Approximate values: calculated results with some random noise added.

What does approximate HSE06 give for the binding energy (positive if they attract) (B_C(+1) + F_i(+1) + 2 h⁺ → B_C–F_i(+4)) of B on C's site next to interstitial F in 4H-SiC (P63mc) (remark: B_C–F_i(+4) may not be converged)? about 2.62 eV.
Applied to the V_Te–Al_Zn center in zinc telluride (remark: the host may rearrange around Al_Zn–v_Te(-1); Al_Zn–v_Te can rearrange into a lower defect; v_Te can rearrange into a lower defect), approximate HSE06 gives the binding energy (positive if they attract) (Al_Zn(+1) + v_Te(0) + 2 e⁻ → Al_Zn–v_Te(-1)) as 2.49 eV.
The short answer is that the approximate PBE0 binding energy (positive if they attract) (Ag_Zn(0) + Li_Zn(-1) → Ag_Zn–Li_Zn(-1)) for the Li_Zn–Ag_Zn center in zinc oxide (remark: Li_Zn probably holds its hole too weakly here) is about 0.08 eV.
Approximate HSE06 predicts the binding energy (positive if they attract) (Fermi level at the conduction band's bottom) for the Mg_Ga–F_N center in gallium nitride to be 0.8 eV.
Applied to Al on Hf's site next to Sr on Hf's site in HfO2 (Pca21) (remark: the host may rearrange around Al_Hf–Sr_Hf(-1)), approximate r2SCAN gives the binding energy (positive if they attract) (Al_Hf(-1) + Sr_Hf(0) → Al_Hf–Sr_Hf(-1)) as about 1.19 eV.
What does approximate HSE06 give for the binding energy (positive if they attract) (Fermi level at mid-gap) of the Zn_Si–S_Si center in silicon? 2.42 eV.
When the Sn_Ga–Mg_Ga center in β-gallium(III) oxide is treated with approximate HSE06, the binding energy (positive if they attract) (Fermi level at the host's own trapped hole's level) is about -0.2 eV.
Modelling the P_N–Ge_Ga center in gallium nitride with approximate HSE06, one finds that the binding energy (positive if they attract) (Fermi level at the conduction band's bottom) is -0.14 eV.
The approximate PBE0 value of the binding energy (positive if they attract) (Be_B(-1) + C_N(+1) → Be_B–C_N(0)) for Be on B's site next to C on N's site in BN (F-43m) is 2.12 eV.
Turning to the Mg_Hf–In_Hf center in monoclinic hafnia (remark: the host may rearrange around In_Hf–Mg_Hf(+1); the host may rearrange around Mg_Hf(+1)), the approximate HSE06 binding energy (positive if they attract) (In_Hf(0) + Mg_Hf(+1) → In_Hf–Mg_Hf(+1)) amounts to about 0.60 eV.
The approximate HSE06 binding energy (positive if they attract) (C_Al(+1) + C_O(+2) → C_Al–C_O(+3)) for the C_O–C_Al center in corundum (aluminum oxide) (remark: a level of C_Al–C_O may be missing) is about 4.25 eV.
As for the V_Sb–Be_Ga center in gallium antimonide (remark: v_Sb can rearrange into a lower defect), the binding energy (positive if they attract) (Be_Ga(-1) + v_Sb(+1) → Be_Ga–v_Sb(0)) with approximate r2SCAN comes out at 0.0 eV.
Approximate HSE06 predicts the binding energy (positive if they attract) (Si_C(0) + O_i(-2) → Si_C–O_i(-2)) for the O_i–Si_C center in 4H-silicon carbide to be -0.4 eV.
As for the V_Ga–S_N center in gallium nitride (remark: S_N–v_Ga can rearrange into a lower defect), the binding energy (positive if they attract) (S_N(+1) + v_Ga(0) → S_N–v_Ga(+1)) with approximate HSE06 comes out at about 1.9 eV.
For the Mg_Al–Ga_Al center in sapphire (aluminum oxide), the binding energy (positive if they attract) (Fermi level at the valence band's top) expected from approximate HSE06 is about 0.0 eV.
When the Y_Al–Y_Al center in aluminum nitride is treated with approximate r2SCAN, the binding energy (positive if they attract) (Y_Al(0) + Y_Al(+1) → Y_Al–Y_Al(+1)) is about 0.02 eV.
